Values estimated by a neural network for materials that may not exist (not simulated directly):

We ran ML-DFT (r2SCAN) on triclinic CoPt3Al4 intermetallic (P-1) and found that its real part of the dielectric function at 633 nm is 0.6. We ran ML-r2SCAN+rVV10 shifted to the HSE06 gap on Rb3K2NiSb2 (R-3m) and found that its Δn at 589 nm is 0.87. When orthorhombic Nb12PtZn3 intermetallic (Pmmm) is calculated with ML-DFT (r2SCAN), the B/G ratio is 2.64. When trigonal magnesium chloride MgCl2 (P-3m1) (300 K) is calculated with ML-r2SCAN+U+rVV10, the ω at 50% κ_ph accumulation is 85.4 cm⁻¹. We ran ML-DFT (r2SCAN) on monoclinic aluminum rhodium sulfide AlRh2S4 (C2/m) and found that its imaginary relative permittivity (2nk) at 633 nm is 12.0. When trigonal tungsten molybdenum nitride WMo2N3 (P-31m) is calculated with ML-DFT (r2SCAN), the modulus of the electron spin polarization P(E_F) is 0.8 %. We ran ML-DFT (r2SCAN) on monoclinic Sr2Ga4Ni2GePd (C2/m) and found that its plasma frequency along the direction where it is lowest is 2.86 eV. When Hf2Ni3Rh3 (Pmmm) is calculated with ML-DFT (r2SCAN), the minimum unscreened ħω_p over polarizations is 3.75 eV. We ran ML-DFT (r2SCAN) on Mg2Sc4Ir2RhO (P312) and found that its Poisson ratio is 0.323. We ran ML-DFT (r2SCAN) on orthorhombic Bi3YGa4 intermetallic (Cmmm) and found that its ρλ is 15.2 ×10⁻¹⁶ Ω m². We ran ML-DFT (r2SCAN) on hexagonal LaNb3W2 intermetallic (P6/mmm) and found that its largest phonon band gap is 0 cm⁻¹. We ran ML-r2SCAN+rVV10 on triclinic Cd8SbAsP2I4 (P1) and found that its elastic modulus is 29.3 GPa.